Machine-learning estimates, not calculations

crystal & space group & case & method & result \\
\hline
zinc-blende GaAs & F-43m & single Br atom replacing As directly beside substitutional Cu on the Ga site & estimated HSE06 & pair binding energy for a Fermi level at the conduction band's bottom 1.11 eV \\
4H-SiC & - & one Au atom in place of a host C atom and the Ge-on-Si substitution on neighbouring sites & estimated HSE06 & complex binding energy for total charge +1 0.16 eV \\
2H-MoS2 & - & substitutional Ca on the Mo site in the first coordination shell of W at a site normally held by Mo & ML-predicted HSE06 & energy released by the reaction Ca_Mo(-2) + W_Mo(0) → Ca_Mo–W_Mo(-2) -0.04 eV \\
c-Si & - & Fe_i-Na_i pair & surrogate HSE06 & fixed-charge binding energy for Fe_i(+1) + Na_i(+1) → Fe_i–Na_i(+2) -0.25 eV \\
tetragonal SrTiO3 & - & substitutional As on the O site and the Ti monovacancy side by side & ML-predicted HSE06 & binding energy for E_F pinned at the conduction band's bottom -3.57 eV \\
monoclinic HfO2 & - & S_O substitution beside Ni on the Hf site & surrogate HSE06 & stabilization energy of the pair in Ni_Hf(-2) + S_O(0) → Ni_Hf–S_O(-2) 1.23 eV \\
zinc-blende AlAs & - & interstitial hydrogen paired with an extra, interstitial manganese atom & ML-predicted HSE06 & binding energy for all-neutral constituents 2.16 eV \\
β-Si3N4 & - & C on Si's site next to Y on Si's site & ML-predicted HSE06 & energy lowering upon pairing, C_Si(-2) + Y_Si(-1) → C_Si–Y_Si(-3) 0.24 eV \\
wurtzite AlN & - & Ca at an Al site next to substitutional Sc on the Al sublattice & estimated HSE06 & pair binding energy for a Fermi level at the conduction band's bottom -0.04 eV \\
C-type Sc2O3 & - & C_O-P_O pair & estimated HSE06 & binding energy (positive if they attract) (C_O(0) + P_O(-1) → C_O–P_O(-1)) 1.91 eV \\
alpha-quartz SiO2 & P3221 & C substituting for O in the first coordination shell of a single Fe interstitial & surrogate HSE06 & binding energy (positive if they attract) (Fermi level at mid-gap) 2.25 eV \\
wurtzite GaN & - & first-neighbour pair formed by the Sr-on-Ga substitution and the W-on-Ga substitution & ML-HSE06 & binding energy, neutral complex from neutral partners 2.96 eV \\
h-BN & P63/mmc & one Ni atom in an interstitial position in the first coordination shell of Ba occupying one B site & estimated HSE06 & pair binding energy at total charge +1 2.28 eV \\
diamond-cubic Ge & Fd-3m & Zn atom occupying a Ge site beside Pd at a Ge site & estimated HSE06 & binding energy for E_F pinned at mid-gap 0.59 eV \\
zinc-blende ZnSe & - & O_Se-Sn_Zn complex & ML-estimated HSE06 & charge-neutral pair binding energy 0.67 eV \\
hafnon (HfSiO4) & - & 1NN complex of substitutional Al on the Si site with a vacancy left by a missing Si atom & estimated HSE06 & binding energy (positive if they attract) (Al_Si(+1) + v_Si(0) → Al_Si–v_Si(+1)) 1.13 eV \\